# Estimates from a network trained on simulations for real and hypothetical materials (not calculations)

ML-r²SCAN run on Ga₂InCu₃Ni₆ (P3̄m1, #164) finished: ε2^inter(1.25 eV) = 23.3
ML-r²SCAN run on Ag₂Ru₂La₇ (C2/m, #12) finished: ε2^inter(1.25 eV) = 30.7
ML-r²SCAN run on Ca3Ge9Al2 (Immm) finished: ε2^inter(1.25 eV) = 30.8
ML-r²SCAN run on Rh₄Zr₁₁B₂₅ (R3̄m, #166) finished: ε2^inter(1.25 eV) = 29.3
ML-r²SCAN run on Ba₃Sb₂Al₇ (R3̄m, #166) finished: ε2^inter(1.25 eV) = 33.0
ML-r²SCAN run on Sc4SbCBi (Cmcm) finished: ε2^inter(1.25 eV) = 12.8
ML-r2SCAN+rVV10 run on Bi₆AlCa₂ (C2/m, #12) finished: ε2^inter(1.25 eV) = 35.9
ML-r²SCAN run on Cu₄Ni₂Ca (I4/mmm, #139) finished: ε2^inter(1.25 eV) = 30.3
ML-r²SCAN run on GaMg₂Y₃ (P3̄m1, #164) finished: ε2^inter(1.25 eV) = 23.3
ML-r²SCAN run on Cu₂BaN₄ (Fddd, #70) finished: ε2^inter(1.25 eV) = 10.3
ML-r²SCAN run on RhNbP₂ (Im3̄, #204) finished: ε2^inter(1.25 eV) = 25.1
ML-r²SCAN run on Zn₂Mg₅ (C2/c, #15) finished: ε2^inter(1.25 eV) = 53.3
ML-r²SCAN run on Ru₄Ag₉Zr₂K₃O₁₈ (P6̄2m, #189) finished: ε2^inter(1.25 eV) = 2.86
ML-r²SCAN run on BiSnTi₂Zr₃As₂ (Pnma, #62) finished: ε2^inter(1.25 eV) = 28.5
ML-r²SCAN run on Cu₃Ir (I4̄2m, #121) finished: ε2^inter(1.25 eV) = 45.7
ML-r²SCAN run on Zn₂IrPt₈ (C2/m, #12) finished: ε2^inter(1.25 eV) = 54.9
ML-r²SCAN run on Ga₇Zn₈Sc₁₅La (Amm2, #38) finished: ε2^inter(1.25 eV) = 30.6
ML-r²SCAN run on In₅PtLi (P4/mmm, #123) finished: ε2^inter(1.25 eV) = 44.3
ML-r2SCAN+rVV10 run on SeIn₂Sb₂ (R3̄m, #166) finished: ε2^inter(1.25 eV) = 5.32
ML-r²SCAN run on RuMo₆Ge (Pm3̄, #200) finished: ε2^inter(1.25 eV) = 58.7
ML-r²SCAN run on Sn₆Ag₁₂Al₂Mg₆Sr₁₁ (Cccm, #66) finished: ε2^inter(1.25 eV) = 23.0
ML-r²SCAN run on ZnMnLu₂ (P2₁/m, #11) finished: ε2^inter(1.25 eV) = 28.6
ML-r2SCAN+rVV10 run on MgBaSb (P2₁3, #198) finished: ε2^inter(1.25 eV) = 6.7
ML-r²SCAN run on TmAsO (Pnma) finished: ε2^inter(1.25 eV) = 13.2